Surrogate-model predictions for real and hypothetical materials (not calculations)

Formula, Space group, Theory, Plasma energy ħω_p [eV]
C3Nb, "C2/m, #12", ML-r2SCAN meta-GGA, 5.5
CsZnGaTe3, Cmcm, ML-r2SCAN+rVV10, 0.9